Estimates from a network trained on simulations for materials that may not exist (not calculations).

ML-r2SCAN meta-GGA predicts that the (010) surface of NbNOF6 in Pbcm has a valence band maximum below the vacuum level of 9.75 eV.
ML-r2SCAN meta-GGA gives Ru₂TiScCa in I-4m2 a bulk modulus of 97 GPa.
ML-r2SCAN meta-GGA gives the (121) face of Cu₃P₂O₇ in Imma a surface energy of 0.44 J m⁻².
ML-r2SCAN meta-GGA predicts that C and N on each other's sites in C9H10CeNO12 in P-1 (charge: 0) has a formation energy of a pair of neighbouring anti-site defects of 1.21 eV.
ML-r2SCAN meta-GGA gives a-Y-Al-La-O-N (cation ratio Y:Al:La = 55:31:14, N/(N+O) = 0.1) (remark: a learned potential made the glass) an energy of formation of -3.26 eV/atom.
ML-r2SCAN+rVV10 predicts that the (20-1) face of AuRbBr₃ in C2/m (from the bulk band edges) has a valence band maximum below the vacuum level of 5.80 eV.
ML-r2SCAN+rVV10 with HSE06 band edges predicts that the cubic SrF₂(110)/hexagonal WSe₂(0001) heterojunction, coincidence cell 2 has a valence band offset Ev(SrF₂) − Ev(WSe₂) of -3.70 eV.
ML-HSE06 on a learned potential's paths predicts that Au diffusing interstitially in Au₂GaAlSe₂SO in Pc (ion charge: 1, path: the easiest) has a migration barrier of 0.29 eV.
ML-r2SCAN meta-GGA predicts that rhodium containing dissolved nickel at 600 kelvin has a free energy of grain boundary segregation of -0.20 eV.
ML-r2SCAN with HSE06 band edges predicts that a Mn dopant on a Ge site (Mn_Ge) in olivine-type Mg₂GeS₄ (remark: further charges may be stable) has a (0/1-) charge transition level above the VBM of 1.73 eV.
ML-r2SCAN+rVV10 predicts that MoScSbO₆ in C2/c has a conduction-band effective mass of 2.35 m0.
ML-r2SCAN meta-GGA gives the (111) face of ordered Sc₂Hf₀.₅Zr₀.₅ in C2/c a surface energy of 1.47 J m⁻².
ML-r2SCAN+rVV10 gives a-Si₀.₇La₀.₂₅Zn₀.₀₅Ox (remark: a learned potential made the glass) a formation energy E_f of -3.14 eV/atom.
ML-r2SCAN+rVV10 with HSE06 band edges predicts that P63/mmc Cr2AlC(0001) on F-43m ZnTe(100) (remark: this method failed a lab check) has an n-type Schottky barrier of 1.40 eV.
ML-r2SCAN meta-GGA predicts that CuCe₃GeS₇ in P6₃ has a total (electronic + ionic) dielectric constant of 16.1.
ML-HSE06 hybrid DFT gives the (010) surface of LaTiO3 in Pnma (from the bulk band edges) a valence band maximum below the vacuum level of 2.71 eV.
ML-r2SCAN with HSE06 band edges predicts that La vacancy in BeLa2ZnO5 in I4/mcm (in the growth that favours it most) (remark: further charges may be stable) has a formation energy for EF in the middle of the band gap of 0.24 eV.
ML-HSE06 hybrid DFT gives a-Ga–Si–Se–S (14 at.% Ga, 13 at.% Si, 38 at.% Se and 35 at.% S) (remark: a learned potential made the glass) a predicted band gap (tail states excluded) of 2.48 eV.
ML-r2SCAN meta-GGA gives the (110) face of Pt₂Ni₂Mo in Cmmm a work function of 4.99 eV.
ML-r2SCAN meta-GGA gives Nb₆Hf₆SbO₁₄ in Cc a shear modulus of 92 GPa.
ML-r2SCAN+rVV10 predicts that Cu2Sn6Bi4Se13 in I4mm has a formation energy per atom of -0.36 eV/atom.
ML-HSE06 hybrid DFT gives Sn₂Tl₄SrSeS₄O in P-1 an ε_inf of 7.45.
ML-r2SCAN+rVV10 predicts that Sn(100) on S-ended Ti2SC(0001) (211 MAX structure) (remark: this method failed a lab check) has an ideal work of separation of 1.07 J m⁻².
ML-r2SCAN+rVV10 predicts that tetragonal BaHI(001) with a tetragonal NbTe₄(111) overlayer (remark: this method failed a lab check) has an ideal work of separation of 0.23 J m⁻².